Surrogate-model predictions

| formula | space group | system | functional | remark | result |
|---|---|---|---|---|---|
| In2O3 | Ia-3 | vacancy-mediated W diffusion, bixbyite, on In's site, paired with a vacancy of In, charge -2 | estimated HSE06 | - | diffusion barrier 3.17 eV |
| monoclinic ZrO2 | - | Cl_O-Se_O pair | ML-HSE06 | - | binding energy of the +5 complex 0.1 eV |
| diamond cubic Si | Fd-3m | Zn on the Si sublattice directly beside a single In atom replacing Si | ML-estimated HSE06 | - | binding energy of the pair in charge state +1 1.47 eV |
| α-quartz SiO2 | - | Be on Si's site next to interstitial Fe | ML-estimated HSE06 | - | binding energy (attraction positive) for Be_Si(0) + Fe_i(+2) → Be_Si–Fe_i(+2) 2.58 eV |
| β-Si3N4 | - | nearest-neighbour configuration of the Be_Si substitutional defect and Zr on the Si sublattice | surrogate HSE06 | - | binding energy at E_F = the valence band's top 0.7 eV |
| monoclinic HfO2 | P21/c | nearest-neighbor pair of a V_Hf vacancy and a Lu atom occupying a Hf site | ML-HSE06 | shallow levels aren't counted | distance of the 0/-1 level below the conduction band 4.59 eV |
| α-Al2O3 | R-3c | Li-on-Al substitution immediately neighbouring the Ca_Al substitutional defect | ML-predicted HSE06 | shallow levels aren't counted | +2/+1 charge-state transition energy above the VBM 0.4 eV |
| crystalline InGaZnO4, with Ga and Zn ordered in rows | - | Ba occupying one In site immediately neighbouring B occupying one In site | ML-estimated HSE06 | shallow levels aren't counted | transition level above valence band (+1/0) 0.61 eV |
| α-GaN | - | complex of the N_i defect and the C-on-N substitution at nearest-neighbour separation | ML-HSE06 | shallow levels aren't counted | transition level for +4/+3 relative to the VBM 0.33 eV |
| zircon (ZrSiO4) | - | Cu on Zr's site next to Ga on Si's site | ML-estimated HSE06 | shallow levels aren't counted | -2/-3 level below the conduction band minimum 3.99 eV |
| h-BN | P63/mmc | F on N's site next to Y on B's site | ML-estimated HSE06 | shallow levels aren't counted | location of ε(-1/-2) above the valence band edge 5.03 eV |
| 4H-SiC | - | B on C's site next to interstitial Cl | ML-predicted HSE06 | - | binding energy at E_F = the conduction band's bottom 0.01 eV |
| 2H-WSe2 | - | nearest-neighbor pair of the W vacancy and a F_Se substitution | ML-estimated HSE06 | - | binding energy (positive if they attract) (between neutral defects) 2.29 eV |
| 2H-WS2 | - | single Y atom replacing W directly beside an extra C atom between lattice sites | ML-HSE06 | - | binding energy (positive if they attract) (Y_W(-2) + C_i(+1) → Y_W–C_i(-1)) 1.77 eV |
| β-Ga2O3 | - | nickel interstitial beside titanium substituting for gallium | ML-estimated HSE06 | - | binding energy (positive if they attract) (Ti_Ga(+1) + Ni_i(+2) → Ti_Ga–Ni_i(+3)) -0.86 eV |
| diamond (C) | - | 1NN complex of substitutional Al on the C site with an interstitial Mn atom | ML-estimated HSE06 | - | fixed-charge binding energy (q = +2) 2.46 eV |